Approximate values from a learned model for real and hypothetical materials.

According to ML-r2SCAN+U and HSE06, V2CaO4 (C222_1) has an optical permittivity ε_opt of 4.87. At the ML-r2SCAN+rVV10 level, TlYP2Se6 (P21) shows a formation energy per atom of -0.74 eV atom⁻¹. According to ML-DFT (r2SCAN), a (131)-oriented surface of W5Ti (Cmmm) has a surface energy per unit area of 3.30 J/m^2. According to ML-r2SCAN+U, TaPaO5 (Pma2) has a K0 of 180 GPa. According to ML-DFT (r2SCAN), a (112)-oriented surface of NbGaO4 (C2/m) has an ionization energy of 7.24 eV. At the ML-DFT (r2SCAN) level, CeRh4Bi2 (Pnma) shows an estimated band gap of 0.00 eV. At the ML-hybrid DFT (HSE06) level, a cesium self-interstitial (Cs_i) in AlRbCs2H6 (Fm-3m) (remark: further charges may be stable) shows a donor level (1+/0) above Ev of 3.64 eV. According to ML-DFT (r2SCAN), largely disordered Au3Pb deposited on a-HfSiO4 (remark: a learned potential made the glass) has an unrelaxed work of separation of 0.35 J/m^2. According to ML-r2SCAN+rVV10, amorphous H82Ge18 oxide (remark: a learned potential made the glass) has a formation energy E_f of -1.51 eV atom⁻¹. According to ML-DFT (PBEsol), Cd2Dy (P6/mmm) has a bulk resistivity at room temperature of 25.9 uOhm cm. According to ML-DFT (r2SCAN), AuAgGeSe3 (Cc) has an ε∞ (r2SCAN) of 9.5. At the ML-DFT (r2SCAN) level, AuZr6N4 (Cmcm) shows a K0 of 207 GPa. At the ML-r2SCAN+rVV10 level, ML h-BN in contact with Co(0001) shows an unrelaxed work of separation W_sep of 0.86 J/m^2. At the ML-DFT (r2SCAN) level, a neutral vacant oxygen site (Va_O) in Ag2ScGeO6 (Pmma) (μ_O at the O-rich limit) shows a formation enthalpy of 0.74 eV. At the ML-DFT (r2SCAN) level, amorphous Ta0.43La0.4B0.17 (remark: a learned potential made the glass) shows a formation energy E_f of 0.09 eV atom⁻¹. According to ML-hybrid DFT (HSE06), Au2Ta3TeS6 (Amm2) has an estimated band gap of 0.00 eV. At the ML-r2SCAN+rVV10 level, C15H12ClNb5O (P2_1) shows a hole effective mass of 7.1 m_e. According to ML-DFT (r2SCAN), Na3PS4 (Pmn2_1) (remark: without LO-TO splitting) has a highest optical phonon frequency at Γ of 549 cm^-1. At the ML-r2SCAN+U level, NiTlRbCl4 (P2_12_12_1) shows a formation energy per atom of -1.38 eV atom⁻¹. At the ML-DD-RSH-CAM with spin-orbit coupling level, Al2MgSiP4 (I-4) shows an estimated band gap of 2.29 eV. At the ML-DFT (r2SCAN) level, the (10-11) surface of GeO2 (P3221) shows an ionization energy of 8.29 eV. At the ML-r2SCAN+rVV10 level, CdCaTe2 (I-42d) shows a r2SCAN-BTE orientationally averaged lattice thermal conductivity at 300 K in the isotopically pure limit of 1.12 W/m·K. At the ML-DFT (r2SCAN) level, a (010)-oriented surface of BrLiSeS (Cc) shows an ionization energy of 5.95 eV. At the ML model of a learned potential level, amorphous SiScYAlOxNy (Si:Sc:Y:Al = 46:25:21:8, O:N = 77:23) shows a ρ_mass of 3.54 g/cm^3. According to ML-DFT (r2SCAN), the Al–Ir exchange defect in Al5Ir2 (P6_3/mmc) (charge: 0) has an E_f (close antisite pair) of 2.09 eV. According to ML-DFT (r2SCAN), Eu2RuCu3Ge4 (P1) has an intraband plasma frequency of 2.98 eV. According to ML-DFT (r2SCAN), a (1-10)-oriented surface of V2MnTeO7 (P-1) has an ionization energy of 5.24 eV. At the ML-r2SCAN+rVV10 level, amorphous Sn0.2Te0.18S0.62 (remark: a learned potential made the glass) shows a mass density ρm of 3.85 g/cm^3. At the ML-DFT (r2SCAN) level, crystalline CoN deposited on a-Al2O3 (remark: a learned potential made the glass; this method failed a lab check) shows a Φm,eff of 4.40 eV. At the ML-DFT (r2SCAN) level, a (14-50)-oriented surface of Pd4Sc3 (R-3) shows a surface energy per unit area of 1.38 J/m^2. According to ML-r2SCAN+rVV10, amorphous Ge0.31As0.03Se0.66 (remark: a learned potential made the glass) has a formation energy E_f of -0.18 eV atom⁻¹. At the ML-DFT (r2SCAN) level, a (101)-oriented surface of NiRhB (Fmmm) shows a surface energy per unit area of 2.29 J/m^2.